Crystal  Space group  Case  Theory  Remark  Result
Cs2K4Al3Ga3O12  Pmmm  -  ML-G0W0 with spin-orbit coupling  -  predicted band gap 6.29 eV
amorphous Si0.55Al0.28B0.12Zr0.05O1.8  -  -  ML-r2SCAN+rVV10  a learned potential made the glass  formation energy -2.99 eV/atom
SrZrxSn1−xO3 (x = 0.5)/silver tantalate heterojunction grown on SrZr0.5Sn0.5O3(001)  -  -  an ML model of a dielectric-dependent hybrid + spin-orbit coupling  this method failed a lab check  hole barrier from the first layer into the second -1.20 eV
(321)-oriented OsMg surface  Pm-3m  -  ML-r2SCAN+rVV10  -  surface energy 1.66 J/m²
Cs4MgNi  P-6m2  -  ML-r2SCAN  -  energy of formation 0.13 eV per atom
copper(II) sulfide (0001)/zinc orthostannate (101) [spinel (111)] interface  -  -  ML-r2SCAN+rVV10  this method failed a lab check  work of separation 1.25 J/m²
polar orthorhombic zirconia (110) on orthorhombic perovskite barium titanate (100)  -  -  ML-r2SCAN+rVV10 with HSE06 band edges  -  valence offset (film less substrate) -0.24 eV
amorphous InMgOxNy (In:Mg = 81:19, O:N = 18:82)  -  -  ML-r2SCAN with HSE06's shift  a learned potential made the glass; this method failed a lab check  predicted Tauc gap 1.50 eV
P41212 Ti5Si4(101) on C2/m Ca3V2O8(100), fit 2  -  -  ML-r2SCAN+rVV10  this method failed a lab check  work of separation 1.73 J/m²
P-3m1 Sb2Te(0001) on C2/c Ta2O5(111)  -  -  ML-r2SCAN+rVV10 with HSE06 band edges  this method failed a lab check  electron barrier 1.18 eV
Al5Ni4B2Ir  I4/mmm  -  ML-PBEsol  -  bulk modulus 190 GPa
Ca3HfSn2H2O10  P-1  -  ML-r2SCAN  -  mean lattice thermal conductivity with one isotope of each element at 300 K by the Boltzmann equation in r2SCAN 3.7 W/(m K)
ordered Mg0.75Zn2.25P2  I212121  -  ML-r2SCAN+rVV10  -  shear modulus 42.7 GPa
amorphous La0.61Al0.24Ti0.15O1.575  -  -  ML-r2SCAN  a learned potential made the glass  static dielectric constant 21.2
(201)-oriented CaHf(PO4)2 surface  Pnma  from the bulk band edges  ML-r2SCAN  -  ionization potential 8.12 eV
Tl(0001) on LaAlO3(10−10) (rhombohedral perovskite structure)  -  -  ML-r2SCAN+rVV10  this method failed a lab check  work of separation 0.49 J/m²